Learned estimates of DFT results for possibly hypothetical materials

CoAl(110) on Ni2Si(210) (Co2Si structure) | ML-r2SCAN+rVV10 | spacing 1.80 Å
monoclinic Mg₃Zn₂Al₂ (space group C2/m, monoclinic) | ML-r2SCAN meta-GGA | density 3.38 g/cm³
orthorhombic BaPt₂In₄ (space group Cmmm, orthorhombic) | ML-r2SCAN meta-GGA | lowest plasmon 11.0 eV
monoclinic Sr₂Ti₆O₁₁N₂ (space group Cm, monoclinic) | ML-r2SCAN shifted to the HSE06 gap | predicted onset above band gap 0.166 eV